Estimated by a model fitted to DFT

Calculations on a film of rhombohedral KNdTe2(10-14) on orthorhombic RuSb2(110) with estimated r²SCAN+rVV10 yield a separation work of 0.52 J m⁻². Calculations on I-42d CuInTe2(001) on P63/mmc SrCuAs(10-10) with estimated r²SCAN+rVV10 yield a separation work of 1.21 J m⁻². With estimated r²SCAN+rVV10, we obtain for P6/mmm MgB2(10-11) on P63/mmc Al5C3N(0001) (remark: this method failed a lab check: work of separation) a separation work of 1.54 J m⁻². Calculations on P21/m MoTe2(001) on P6/mmm BaAg5(10-10) with estimated r²SCAN+rVV10 yield a separation work of 1.11 J m⁻².